GdPdGe2 (space group Cmcm) / ML-DFT-r2SCAN / electron-phonon resistivity at 300 K: 33.7 uOhm cm
Sc₄TiIn₃ (space group I4/mmm) / ML-DFT-PBEsol / electron-phonon resistivity at 300 K: 79 uOhm cm
TaNi3 (space group Pm-3m) / ML-PBEsol + SOC / electron-phonon resistivity at 300 K: 21.7 uOhm cm
Mn₁₂Ga₂Co₃Si₇ (space group C222) / ML-DFT-PBEsol / electron-phonon resistivity at 300 K: 105 uOhm cm
MgTi₁₂ZnN₈ (space group P6₃/mmc) / ML-DFT-r2SCAN / electron-phonon resistivity at 300 K: 68 uOhm cm
ScAgSn (space group P6₃mc) / ML-DFT-r2SCAN / electron-phonon resistivity at 300 K: 33.5 uOhm cm
CeCr₃ (space group Pm-3m) / ML-PBEsol + SOC / electron-phonon resistivity at 300 K: 49 uOhm cm
La7P2Se5 (space group I4/mmm) / ML-DFT-r2SCAN / electron-phonon resistivity at 300 K: 24.8 uOhm cm
Tc₈InC₄ (space group C2/m) / ML-DFT-r2SCAN / electron-phonon resistivity at 300 K: 96 uOhm cm
TiSi8Ni7Pd8 (space group P-4m2) / ML-DFT-r2SCAN / electron-phonon resistivity at 300 K: 26.1 uOhm cm
Mn₇GeN₂ (space group P4/mmm) / ML-DFT-r2SCAN / electron-phonon resistivity at 300 K: 51 uOhm cm
LaScP₂ (space group R-3m) / ML-DFT-PBEsol / electron-phonon resistivity at 300 K: 32.1 uOhm cm
V2AlC (space group R3m) / ML-PBEsol + SOC / electron-phonon resistivity at 300 K: 17.4 uOhm cm
MnPtGa (space group P6₃/mmc) / ML-DFT-PBEsol / electron-phonon resistivity at 300 K: 12.9 uOhm cm
Be₃BN (space group R-3m) / ML-DFT-PBEsol / electron-phonon resistivity at 300 K: 13.6 uOhm cm
TaSn₂ (space group Fddd) / ML-DFT-r2SCAN / electron-phonon resistivity at 300 K: 86 uOhm cm
SrTa2Os2 (space group I4/mmm) / ML-DFT-r2SCAN / electron-phonon resistivity at 300 K: 36.0 uOhm cm
V3Bi7 (space group Im-3m) / ML-PBEsol + SOC / electron-phonon resistivity at 300 K: 169 uOhm cm
SrNi₅ (space group P2/c) / ML-DFT-PBEsol / electron-phonon resistivity at 300 K: 16.9 uOhm cm
GdZr3N4 (space group Pm-3m) / ML-DFT-r2SCAN / electron-phonon resistivity at 300 K: 17.7 uOhm cm
HoInCu₄ (space group Cmmm) / ML-DFT-r2SCAN / electron-phonon resistivity at 300 K: 13.3 uOhm cm
Hf₄Sc₇TiC₅N₈ (space group I4/mmm) / ML-DFT-r2SCAN / electron-phonon resistivity at 300 K: 20.7 uOhm cm
Ta₂GaNi₂Pd₇ (space group Fm-3m) / ML-DFT-r2SCAN / electron-phonon resistivity at 300 K: 49 uOhm cm
Ag6Zn12Al (space group R-3) / ML-DFT-r2SCAN / electron-phonon resistivity at 300 K: 12.0 uOhm cm
Ti5H6 (space group I4/mmm) / ML-DFT-r2SCAN / electron-phonon resistivity at 300 K: 44.9 uOhm cm
LiSbS (space group P4/nmm) / ML-DFT-r2SCAN / electron-phonon resistivity at 300 K: 25.9 uOhm cm
Sc3In (space group P63/mmc) / ML-DFT-PBEsol / electron-phonon resistivity at 300 K: 52 uOhm cm
Ti₄AgN₂ (space group Cmcm) / ML-DFT-PBEsol / electron-phonon resistivity at 300 K: 39.9 uOhm cm
Ti₂In (space group I4/mmm) / ML-DFT-r2SCAN / electron-phonon resistivity at 300 K: 43.3 uOhm cm
SrCaGa₆Sn₆N₂ (space group P4/mmm) / ML-DFT-r2SCAN / electron-phonon resistivity at 300 K: 43.4 uOhm cm
Sc₆PaSnC₂ (space group P-1) / ML-DFT-PBEsol / electron-phonon resistivity at 300 K: 113 uOhm cm
SmNi2B2C (space group I4/mmm) / ML-DFT-r2SCAN / electron-phonon resistivity at 300 K: 22.6 uOhm cm